Predictions of a model fitted to DFT (not first-principles results):

Within ML-RPBE, DyIrPt(010) in Fmm2 is found to have a ΔE_S (RPBE) of -2.44 eV. The (010) surface of LaAu11Ge in C2/m was studied in ML-RPBE, where its ΔE_N (RPBE) equals 1.44 eV. Within ML-r²SCAN, NbNi2Te3(10-1) in P21/m is found to have a meta-GGA (r2SCAN) adsorption energy for *O of 1.53 eV. TiWMnFe(110) in F-43m was studied in ML-RPBE, where its CO adsorption energy (RPBE) equals -2.15 eV. AuIn3(111) in P42/mnm was studied in an ML model of the study of adsorption in HSE06 (starting from r2SCAN+rVV10's structures), where its HSE06 ΔE_ads(S) equals -0.44 eV. Within ML-RPBE, the (001) surface of KMn2C2 in I4/mmm is found to have a ΔE_O (RPBE) of -0.49 eV. Within ML-RPBE, LiNi4(112) in I4/m is found to have a ΔE_H (RPBE) of -0.58 eV. MgHf2Co2(310) in P4/mbm was studied in ML-r²SCAN, where its adsorption energy of H2O calculated with the r²SCAN functional equals -0.97 eV. The (001) surface of Hf3AlGa in C2/m was studied in an ML model of the study of adsorption in HSE06 (starting from r2SCAN's structures), where its HSE06 ΔE_ads(S) equals -3.38 eV. Within ML-RPBE, Zr5Ru(211) in P4/mmm is found to have a ΔE_H (RPBE) of -0.96 eV. Within ML-RPBE, Zr3BeB5(100) in Pmm2 is found to have a ΔE_N (RPBE) of -1.94 eV. Within an ML model of the study of adsorption in HSE06+D4 (starting from r2SCAN's structures), LiAl3P2S2(110) in P-4m2 is found to have a HSE06-D4 Ead of H of 0.56 eV. Within an ML model of the study of adsorption in HSE06 (starting from r2SCAN's structures), the (22-1) surface of CuTe3PtC in Cm is found to have a HSE06 ΔE_ads(H) of -0.26 eV. CoAg3As6H6C6N2(0001) in R3 was studied in ML-RPBE, where its ΔE_N (RPBE) equals 2.07 eV. Within an ML model of the study of adsorption in HSE06 (starting from r2SCAN's structures), the (110) surface of MnMo2 in I4/mmm is found to have a HSE06 ΔE_ads(H) of -0.88 eV. Within ML-r²SCAN, the (110) surface of Y6Ni2Sn in Immm is found to have an adsorption energy of HCOO calculated with the r²SCAN functional of -3.88 eV. V3Fe26Si9Ni6(103) in I-4m2 was studied in ML-BEEF-vdW, on RPBE's structures, where its E_ads(O) from BEEF-vdW equals -1.54 eV. BaCu2Te2(210) in Pnma was studied in ML-RPBE, where its ΔE_H (RPBE) equals 0.83 eV. ordered TiHg0.5Zn0.5(102) in P4/mmm was studied in ML-RPBE, where its ΔE_O (RPBE) equals -2.50 eV. The (111) surface of RuO2 in Pbcn was studied in an ML model of the study of adsorption in HSE06 (starting from r2SCAN's structures), where its OH adsorption energy (HSE06) equals 0.47 eV. Within an ML model of the study of adsorption in HSE06 (starting from r2SCAN's structures), the (10-17) surface of Ba6Zr8Zn3N2O2 in R3 is found to have a HSE06 ΔE_ads(S) of -3.48 eV. The (010) surface of Cu2HgGeSe3S in Cm was studied in an ML model of the study of adsorption in HSE06+D4 (starting from r2SCAN+rVV10's structures), where its HSE06-D4 Ead of S equals 0.31 eV. Within ML-RPBE, Fe3Ni3In2Th2(01-12) in R-3m is found to have a CO adsorption energy (RPBE) of -1.77 eV. Within an ML model of the study of adsorption in HSE06 (starting from r2SCAN's structures), YTaFe4(110) in F-43m is found to have a HSE06 ΔE_ads(O) of -2.51 eV. BaFe2Ge2(001) in I4/mmm was studied in an ML model of the study of adsorption in HSE06+D4 (starting from r2SCAN+rVV10's structures), where its energy of adsorption of CO from the D4-corrected HSE06 hybrid functional equals -0.90 eV. zinc metatitanate(07-72) in R-3 was studied in ML-r²SCAN, where its adsorption energy of H2O calculated with the r²SCAN functional equals -0.96 eV. Within ML-RPBE, ordered In0.75Sc0.25N(210) in Pmn21 is found to have a ΔE_H (RPBE) of -0.96 eV. The (001) surface of Ni2HfO4 in Cmc21 was studied in ML-r²SCAN, where its meta-GGA (r2SCAN) adsorption energy for *N equals 1.98 eV. Within ML-RPBE, V3Se4(10-11) in R-3 is found to have a ΔE_H (RPBE) of 0.40 eV. Within an ML model of the study of adsorption in HSE06 (starting from r2SCAN's structures), Mg5B2(0001) in P-6m2 is found to have a HSE06 ΔE_ads(O) of -1.91 eV. The (101) surface of HfPd4Al5 in P4/mmm was studied in ML-RPBE, where its ΔE_O (RPBE) equals -1.79 eV. YBe2C4(01-12) in R-3m was studied in ML-r²SCAN, where its meta-GGA (r2SCAN) adsorption energy for *Cl equals -2.43 eV.